Values estimated by a neural network for possibly hypothetical materials (not simulated directly).

KLaO₂(101̄7) slab [R3̄m, no. 166]; ML-r2SCAN; specific surface energy 0.58 J/m2
Pt27Zn5 [P4/mmm], (112) surface; ML-r2SCAN; specific surface energy 1.76 J/m2
ScGaBi₆Sb₂CO₁₅(213̄0) slab [P6₃mc, no. 186]; ML-r2SCAN; specific surface energy 0.64 J/m2
Ac₂CaGeO₆(101̄1) slab [R32, no. 155]; ML-r2SCAN; specific surface energy 1.10 J/m2
Nb₈SbCr₂(0 0 1) slab [C2/m, no. 12]; ML-r2SCAN; specific surface energy 1.85 J/m2
Cs₃Ag₂AuBi₂(1 1 0) slab [C2/m, no. 12]; ML-r2SCAN; specific surface energy 0.20 J/m2
MgFe₉RuO₁₇(1 1 2) slab [Cmcm, no. 63]; ML-r2SCAN; specific surface energy 1.20 J/m2
Ba2CdP2 [Ibam], (130) surface; ML-r2SCAN+rVV10; specific surface energy 0.62 J/m2